Formula; Space group; Method; Result
La9Y2Er3B6O30; P1; ML-r²SCAN; low-frequency dielectric constant 17.7
Ca3CrO6; R3; ML-r²SCAN+U; bulk modulus K 117 GPa
NiAl(110) on lithium niobate-structured LiTaO3(11−20); -; ML-r²SCAN+rVV10 with HSE06 band edges; E_c − E_F at the interface 1.14 eV
YAl24Sb22As3; C222_1; ML-r²SCAN+rVV10; bulk modulus K 58 GPa